Estimates for ideal, clean interfaces

ML-estimated r2SCAN+rVV10 predicts that P63mc Ru7B3(0001) on Pm-3m RuAl(111) has a work of separation of 4.93 J/m².

ML-estimated r2SCAN+rVV10 predicts that osmium(0001)/dinickel silicide (101) (remark: this method has passed no lab check, and failed one on pairs that react) has a work of separation of 4.79 J/m².

ML-estimated r2SCAN+rVV10 gives Cmce CoGe2(111) on Pnma Cr3C2(001) a work of separation of 3.59 J/m².

ML-estimated r2SCAN+rVV10 predicts that MgPd(110) on Hf$_2$Te(001) has a work of separation of 1.46 J/m².

ML-estimated r2SCAN+rVV10 predicts that ZrMo$_2$(110) on sodium iodide (100) (remark: this method failed a lab check: work of separation) has a work of separation of 0.84 J/m².

ML-estimated r2SCAN+rVV10 gives Fd-3m SrPd2(110) on Cmcm ScGe(010) a work of separation of 2.48 J/m².

ML-estimated r2SCAN+rVV10 gives niobium-tin(111) on NbPd$_3$(101) a work of separation of 4.4 J/m².

ML-estimated r2SCAN+rVV10 predicts that tetragonal molybdenum dioxide (100) on KLaTe$_2$(0001) (remark: this method failed a lab check: work of separation) has a work of separation of 0.43 J/m².